| Compound | Symmetry | Theory | r2SCAN gap with SOC [eV] |
|---|---|---|---|
| La2Ti4O11 | P31c, No. 159 | ML-r2SCAN with spin–orbit coupling | 3.25 |
| Ag2Ba2B10O17(OH)2 | C2, No. 5 | ML-r2SCAN with spin–orbit coupling | 2.29 |
| SnGeSi2H4 | Pm, No. 6 | ML-r2SCAN with spin–orbit coupling | 1.36 |
| Zn2In2S5 | R3m, No. 160 | ML-r2SCAN with spin–orbit coupling | 0.41 |
| Ag2GaAlS4 | I-4 | ML-r2SCAN with spin–orbit coupling | 2.05 |
| Rb4NiPdPt4S8 | Fmmm | ML-r2SCAN with spin–orbit coupling | 1.03 |
| NaLi3Sb4O12 | Pnma | ML-r2SCAN with spin–orbit coupling | 2.53 |
| Na2S2O3 | P21/c, No. 14 | ML-r2SCAN with spin–orbit coupling | 4.57 |
| TlInCr2O8 | C2/m, No. 12 | ML-r2SCAN with spin–orbit coupling | 2.60 |
| Ba2Cd2PdPtO6 | P212121, No. 19 | ML-r2SCAN with spin–orbit coupling | 1.23 |
| SrTlF3 | Pca21, No. 29 | ML-r2SCAN with spin–orbit coupling | 4.06 |
| C4H12N2Br2Mg | C2/c, No. 15 | ML-r2SCAN with spin–orbit coupling | 5.32 |
| Rb3Cl2Br | P-3m1, No. 164 | ML-r2SCAN with spin–orbit coupling | 5.17 |
| Ag2AsNbO6 | P21212, No. 18 | ML-r2SCAN with spin–orbit coupling | 1.61 |
| CdGa4Sb4S | R3m | ML-r2SCAN with spin–orbit coupling | 0.24 |
| C12F25NO5 | P1 | ML-r2SCAN with spin–orbit coupling | 4.53 |